Estimated by a model fitted to DFT

Task: estimate the surrogate HSE06 result for a Nb dopant on a Hf site complexed with a W dopant on a Hf site in ferroelectric orthorhombic hafnia.
Answer: binding energy E_b (positive means attraction) for Nb_Hf⁺¹ + W_Hf⁺² → (Nb_Hf-W_Hf)⁺³ 0.01 eV

Task: estimate the ML-HSE06 result for a Ge dopant on a Si site complexed with a Pt dopant on a Si site in zincblende silicon carbide.
Answer: binding energy E_b (positive means attraction) for Ge_Si⁰ + Pt_Si⁰ → (Ge_Si-Pt_Si)⁰ -0.05 eV

Q: What does ML-predicted HSE06 give for a P dopant on an O site complexed with interstitial C in sapphire (aluminum oxide)?
A: The binding energy E_b (positive means attraction) for E_F = E_v + E_g/2 is 2.37 eV.

Q: What does ML-estimated HSE06 give for a Sc dopant on an Al site complexed with an Y dopant on an Al site in AlN (aluminum nitride)?
A: The binding energy E_b (positive means attraction) for Sc_Al⁰ + Y_Al⁺¹ → (Sc_Al-Y_Al)⁺¹ is 0 eV.

Task: estimate the ML-HSE06 result for a substitutional vanadium atom complexed with a lattice vacancy in Si (silicon).
Answer: binding energy E_b (positive means attraction) for n-type limit, E_F = E_c 1.95 eV

Task: estimate the ML-predicted HSE06 result for Mg on Ga's site next to interstitial O in wurtzite GaN (P63mc).
Answer: binding energy E_b (positive means attraction) for Mg_Ga⁻¹ + O_i⁰ → (Mg_Ga-O_i)⁻¹ 0.42 eV

Q: What does ML-predicted HSE06 give for Sb on Hf's site next to Y on Hf's site in HfZrO4 (Pc) (an ordered alloy)?
A: The binding energy E_b (positive means attraction) for Sb_Hf⁺¹ + Y_Hf⁰ → (Sb_Hf-Y_Hf)⁺¹ is 0.11 eV.

Q: What does ML-estimated HSE06 give for a Sr dopant on an In site complexed with a missing In atom in bixbyite indium(III) oxide?
A: The binding energy E_b (positive means attraction) for Sr_In⁻¹ + V_In⁺¹ → (Sr_In-V_In)⁰ is 1.56 eV.